Estimated by a model fitted to DFT

Within ML-r²SCAN+rVV10, TaN(10-11) [P-62m] on a Cu3VS4(110) substrate (remark: this method failed a lab check: work of separation) is found to have a separation work of 1.49 J m-2. Within ML-r²SCAN+rVV10, Cr3Si(111) on a Ta2GaC(0001) substrate is found to have a separation work of 5.74 J m-2. Ta5N6(0001) on a VRh3(111) substrate was studied in ML-r²SCAN+rVV10, where its separation work equals 3.18 J m-2. VP(10-10) on a NaScO2(10-14) substrate was studied in ML-r²SCAN+rVV10 (remark: this method failed a lab check: work of separation), where its separation work equals 0.52 J m-2. Within ML-r²SCAN+rVV10, Fe3Al2Si3(001) on a trigonal La2O3(0001) substrate is found to have a separation work of 1.55 J m-2. Within ML-r²SCAN+rVV10, Fm-3m Cu(111) on Fd-3m LuRh2(111) is found to have a separation work of 3.6 J m-2. TaMoN(001) on a SrCuAs(0001) substrate was studied in ML-r²SCAN+rVV10 (remark: this method failed a lab check: work of separation), where its separation work equals 0.72 J m-2. Within ML-r²SCAN+rVV10, Pa(110) on a NbAs2(001) substrate is found to have a separation work of 4.23 J m-2.